Machine-learning estimates, not calculations

formula  theory  remark  work of separation [J/m²]
gallium germanium telluride (0001) covered by CaZn2P2(0001)  ML-predicted r²SCAN+rVV10  -  0.46
La(111) on B-ended MgB2(0001) (aluminium diboride structure)  ML-predicted r²SCAN+rVV10  this method has passed no lab check, and failed one on pairs that react  4.39
Pnnm PtGe2(110) on Pm-3m YAg(110)  ML-predicted r²SCAN+rVV10  -  2.25
tetragonal molybdenum dioxide (100) covered by HgIn(10-14)  ML-predicted r²SCAN+rVV10  -  0.78
Na(110) on Al2O3(11−20) (corundum structure)  ML-predicted r²SCAN+rVV10  this method failed a lab check: a work of adhesion's change between two substrates  0.88
R-3m LiPb(01-12) on Pnma YAlO3(100)  ML-predicted r²SCAN+rVV10  this method failed a lab check: work of separation  1.32
Pnnm PtGe2(010) on Pnnm FeP2(101)  ML-predicted r²SCAN+rVV10  this method failed a lab check: work of separation  2.27
magnesium silicide (110) covered by potassium(110)  ML-predicted r²SCAN+rVV10  this method failed a lab check: work of separation  0.65
ScPd3(100) covered by tetragonal yttrium disilicide (101)  ML-predicted r²SCAN+rVV10  -  3.43
Pd5B2(100) covered by YAg(110)  ML-predicted r²SCAN+rVV10  -  3.61
nickel ferrite (100) [spinel (110)] covered by palladium monogermanide (101)  ML-predicted r²SCAN+rVV10  this method failed a lab check: work of separation  1.61
titanium dioxide (110) [P42/mnm] covered by LuNiSb(110)  ML-predicted r²SCAN+rVV10  -  1.74
cubic carbon(110) covered by lanthanum oxysulfide (0001)  ML-predicted r²SCAN+rVV10  -  1.68
P63/mcm Zr5Si3(10-10) on Amm2 BaTiO3(010)  ML-predicted r²SCAN+rVV10  this method failed a lab check: work of separation  2.38
BaAg5(0001) covered by hafnium diboride (0001)  ML-predicted r²SCAN+rVV10  -  3.08
yttrium monoselenide (100) covered by MgAg(100)  ML-predicted r²SCAN+rVV10  -  1.02